Machine-learning estimates, not calculations

With surrogate HSE06, we obtain for Ag on Zr's site next to C on Zr's site in HfZrO4 (space group Pc) (an ordered alloy) (remark: shallow levels aren't counted) a transition level above valence band (-2/-3) of 1.95 eV.

Calculations on Mn on Si's site next to Ta on Si's site in beta-Si3N4 (space group P63/m) with surrogate HSE06 (remark: shallow levels aren't counted) yield a transition level above valence band (-1/-2) of 4.77 eV.

With ML-estimated HSE06, we obtain for interstitial vanadium neighboring interstitial Cu in alpha-quartz SiO<sub>2</sub> (space group P3<sub>2</sub>21) (remark: shallow levels aren't counted) a transition level above valence band (+2/+1) of 3.61 eV.

Calculations on the (Te<sub>O</sub> + Al<sub>In</sub>) complex in bixbyite In<sub>2</sub>O<sub>3</sub> with ML-predicted HSE06 (remark: shallow levels aren't counted) yield a transition level above valence band (+4/+2) of 0.92 eV.

With estimated HSE06, we obtain for the (N<sub>i</sub> + Sn<sub>Zr</sub>) complex in monoclinic ZrO<sub>2</sub> (remark: shallow levels aren't counted) a transition level above valence band (-2/-4) of 4.54 eV.

With ML-predicted HSE06, we obtain for the (S<sub>C</sub> + Be<sub>C</sub>) complex in 4H-SiC (remark: shallow levels aren't counted) a transition level above valence band (+2/+1) of 0.2 eV.

With ML-estimated HSE06, we obtain for the (Ni<sub>Al</sub> + Mn<sub>Al</sub>) complex in wurtzite AlN (space group P6<sub>3</sub>mc) (remark: shallow levels aren't counted) a transition level above valence band (0/-1) of 1.77 eV.

With ML-HSE06, we obtain for the (Li<sub>i</sub> + Fe<sub>i</sub>) complex in monoclinic HfO<sub>2</sub> (remark: shallow levels aren't counted) a transition level above valence band (+1/-1) of 5.19 eV.

Calculations on the (F<sub>i</sub> + Nb<sub>Ga</sub>) complex in beta-Ga<sub>2</sub>O<sub>3</sub> with ML-predicted HSE06 (remark: shallow levels aren't counted) yield a transition level above valence band (0/-1) of 3.95 eV.

With estimated HSE06, we obtain for the (Li<sub>i</sub> + Sc<sub>Be</sub>) complex in wurtzite BeO (space group P6<sub>3</sub>mc) (remark: shallow levels aren't counted) a transition level above valence band (-1/-2) of 8.71 eV.

Calculations on the (Br<sub>S</sub> + As<sub>S</sub>) complex in zincblende ZnS (space group F-43m) with surrogate HSE06 (remark: shallow levels aren't counted) yield a transition level above valence band (+2/+1) of 0.13 eV.

Calculations on the (Zn<sub>i</sub> + Al<sub>Zn</sub>) complex in zincite (ZnO) with surrogate HSE06 (remark: shallow levels aren't counted) yield a transition level above valence band (+3/+1) of 2.34 eV.

With ML-predicted HSE06, we obtain for the (Li<sub>i</sub> + Cl<sub>N</sub>) complex in hexagonal GaN (remark: shallow levels aren't counted) a transition level above valence band (+3/+1) of 2.51 eV.

Calculations on the (Lu<sub>Hf</sub> + Fe<sub>Si</sub>) complex in hafnon (HfSiO<sub>4</sub>) with estimated HSE06 (remark: shallow levels aren't counted) yield a transition level above valence band (-1/-2) of 2.22 eV.

Calculations on the (Ta<sub>Y</sub> + Si<sub>Y</sub>) complex in cubic Y<sub>2</sub>O<sub>3</sub> (space group Ia-3) with ML-HSE06 (remark: shallow levels aren't counted) yield a transition level above valence band (+4/+3) of 0.02 eV.

With estimated HSE06, we obtain for P on Al's site next to Sc on Al's site in α-Al2O3 (space group R-3c) (remark: shallow levels aren't counted) a transition level above valence band (+2/0) of 4.71 eV.

With estimated HSE06, we obtain for the (v<sub>W</sub> + Ge<sub>W</sub>) complex in tungstenite (WS<sub>2</sub>) (space group P6<sub>3</sub>/mmc) (remark: shallow levels aren't counted) a transition level above valence band (-1/-2) of 0.58 eV.

Calculations on the (Sn<sub>Ge</sub> + Se<sub>Si</sub>) complex in zincblende Si<sub>0.5</sub>Ge<sub>0.5</sub> (ordered alloy phase) with estimated HSE06 (remark: shallow levels aren't counted) yield a transition level above valence band (+1/0) of 0.72 eV.

With ML-predicted HSE06, we obtain for the (P<sub>O</sub> + As<sub>La</sub>) complex in hexagonal La<sub>2</sub>O<sub>3</sub> (space group P-3m1) (remark: shallow levels aren't counted) a transition level above valence band (+7/+5) of 1.71 eV.

With estimated HSE06, we obtain for S on Si's site next to Zr on Si's site in diamond cubic Si (space group Fd-3m) (remark: shallow levels aren't counted) a transition level above valence band (+1/0) of 0.71 eV.

With surrogate HSE06, we obtain for the (Li<sub>i</sub> + N<sub>O</sub>) complex in B1 MgO (remark: shallow levels aren't counted) a transition level above valence band (+4/+2) of 0.06 eV.

With ML-predicted HSE06, we obtain for the (Ni<sub>i</sub> + Ti<sub>Ca</sub>) complex in fluorite CaF<sub>2</sub> (remark: shallow levels aren't counted) a transition level above valence band (+4/+3) of 2.83 eV.

With ML-HSE06, we obtain for the (K<sub>Si</sub> + Be<sub>Zr</sub>) complex in O4 Si1 Zr1 (space group I4<sub>1</sub>/amd) (remark: shallow levels aren't counted) a transition level above valence band (-2/-3) of 2.39 eV.

Calculations on the (Ni<sub>i</sub> + Si<sub>As</sub>) complex in cubic GaAs with ML-predicted HSE06 (remark: shallow levels aren't counted) yield a transition level above valence band (+1/0) of 0.38 eV.